A fitted model's guesses for possibly hypothetical materials:

C30H15IN9 (space group P1), N vacancy | ML-DD-RSH-CAM (remark: further charges may be stable) | (0/+) thermodynamic transition level below the conduction band edge: 2.06 eV
Ni3Sr3Zn (space group Cmcm) | ML-r2SCAN | smallest principal value of unscreened ħω_p: 2.16 eV
Co4Si2Zn (space group I-4) | ML-r2SCAN | saturation magnetic polarisation Js: 0.496 T
Te2HgAs2 (space group Cmc21) | ML-r2SCAN+rVV10 shifted to the HSE06 gap | n (E ∥ c, λ = 589 nm): 5.36
BeS2Zn (space group Pna2_1) | ML-r2SCAN | frequency of the strongest IR mode: 515 1/cm
Sr2Te5 (space group Cmcm) | ML-r2SCAN+rVV10 | g(EF): 0.200 per eV per atom
AlGe5Y5ZnZr (space group Pmmm) | ML-r2SCAN | atomic volume: 21.5 Å3/atom
C2OSbSc4 (space group P-6m2) | ML-r2SCAN (remark: probably metallic, and in good metals electrons carry most of the heat) | minimum lattice contribution to the thermal conductivity: 1.44 W m⁻¹ K⁻¹
Cd2HgTe3 (space group Cc), Te_i, in the growth limit that most favours this defect | ML-r2SCAN+rVV10 with HSE06 band edges (remark: further charges may be stable) | formation energy at the VBM for charge state +2: 1.26 eV
Ag4Ru3Sc15Zn8 (space group P4/mmm) | ML-r2SCAN | R(650 nm): 47.7 %
InAs/Hg0.375Zn0.4375Cd0.1875S heterostructure on a (001) GaAs substrate | ML-HSE06 + SOC | predicted band gap of the second layer: 1.75 eV
AsCdGeP (space group I2_12_12_1) | ML-r2SCAN+rVV10 and r2SCAN | max. e31,f (clamped film): 0.133 C/m2
Au3Ga4 (space group R-3m) | ML-r2SCAN | predicted Eg^SOC: 0.00 eV
LiNaNpTe3 (space group P2_1/m) | ML-r2SCAN+rVV10 | crystal binding energy relative to isolated atoms: 3.69 eV atom⁻¹
Hf2N2S(01-11)/PtAs2(100) interface | ML-r2SCAN+rVV10 | interface dipole potential step ΔV: -0.69 eV
Tl(0001) on ZrO2-ended BaZrO3(001) (cubic perovskite structure) | ML-r2SCAN+rVV10 (remark: this method failed a lab check) | work of adhesion Wad (at most 2γ_metal): 0.61 J/m2
AsCl4GeS2 (space group P2/m) | ML-r2SCAN+rVV10 | stiffness matrix element C33: 24 GPa
Ga4Rh7Si6 (space group Im-3m) | ML-r2SCAN | ρ·λ: 25.8 ×10⁻¹⁶ Ω m²
AsRh5 (space group Cmmm) | ML-r2SCAN | C_abs/V of a small sphere in water (400–700 nm): 9.4 μm²/μm³
V2CuSn (space group Fm-3m) | ML-r2SCAN (remark: probably metallic, and in good metals electrons carry most of the heat) | minimum lattice contribution to the thermal conductivity: 0.94 W m⁻¹ K⁻¹
La2MnPtSi4 (space group Amm2) | ML-r2SCAN | predicted Eg^SOC: 0.00 eV
Ge3PdSc3 (space group C2/m) | ML-r2SCAN | absorptive part of the interband relative permittivity at 0.5 eV: 54
Ho2PbPd4Pt24Sn6 (space group Cmmm) | ML-r2SCAN | C_abs/V of a small sphere in water (700–1350 nm): 3.59 μm²/μm³
AlAs/Hg0.25Zn0.375Mg0.375S heterostructure on a (001) In0.6875Ga0.3125P substrate | ML-HSE06 + SOC | predicted band gap of the second layer: 2.44 eV